# Values estimated by a neural network for real and hypothetical materials (not simulated directly)

formula & space group & system & theory & electron work function [eV] \\
\hline
Ca$_{4}$ZnGa$_{8}$Cu$_{3}$ & P2/m & (110) slab & ML-DFT (r2SCAN) & 3.55 \\
PaAl & Cmcm & (010) slab & ML-DFT (r2SCAN) & 3.29 \\
Os$_{3}$IrBe$_{4}$ & P$\bar{6}$m2 & (0001) slab & ML-DFT (r2SCAN) & 4.96 \\
Pd$_{4}$Ag$_{7}$Au & P$\bar{1}$ & (001) slab & ML-r2SCAN+rVV10 & 4.76 \\
Y$_{2}$Hf$_{3}$Te$_{2}$ & I4/mmm & (103) slab & ML-DFT (r2SCAN) & 3.40 \\
Pr$_{2}$CO & I4$_{1}$/amd & (001) slab & ML-DFT (r2SCAN) & 2.43 \\
Ta3Y2C & P4132 & (110) surface & ML-r2SCAN+rVV10 & 3.29 \\
MgZr$_{2}$Cu & P4/mmm & (110) slab & ML-DFT (r2SCAN) & 3.71 \\
BaMgPd & P4/nmm & (001) surface & ML-DFT (r2SCAN) & 2.15 \\
LaNiO$_{2}$ & P4/mmm & (100) slab & ML-DFT (r2SCAN) & 3.41 \\
CoAu$_{2}$Sb & Fm$\bar{3}$m & (100) slab & ML-DFT (r2SCAN) & 4.72 \\
GdAlTe & Pnma & (110) slab & ML-r2SCAN+rVV10 & 3.70 \\